Predictions of a model fitted to DFT for possibly hypothetical materials (not first-principles results)

Formula  Symmetry  Case  Functional  Remark  Result
triclinic Au1 Br8 Po1  P-1, triclinic  -  ML-r2SCAN+rVV10  -  average electron effective mass 3.2 mₑ
molybdenum mononitride/silicon(111) metal-semiconductor junction  -  -  ML-DFT-r2SCAN  -  interfacial energy σ -3.13 J m-2
tetragonal Be1 C1 N2  I-42d, tetragonal  Al atom occupying a Be lattice site (Al_Be)  ML-DD-RSH-CAM  further charges may be stable  (1+/0) defect level above the top of the valence band 4.90 eV
tetragonal B2 Fe5 Si1 Ti2  P4/mbm, tetragonal  -  ML-r2SCAN, quasi-harmonic to first order  -  mean linear thermal expansion coefficient at 300 K from r2SCAN 7.4 ×10⁻⁶ K⁻¹
monoclinic Ag1 H14 N3 O3 S1 Sn12  Pc, monoclinic  -  ML-r2SCAN+rVV10  -  bulk modulus B_0 19.1 GPa
hexagonal Ba1 Nb3 Zn2  P6/mmm, hexagonal  (10-11) face  ML-DFT-r2SCAN  -  surface energy 1.14 J m-2
Hf3W/a-ZrO2 interface  -  -  ML-DFT-r2SCAN  a learned potential made the glass; this method failed a lab check  effective workfunction Φ_eff 3.69 eV
YNbGa  P4/nmm  -  ML-DFT-r2SCAN  -  predicted band gap 0.00 eV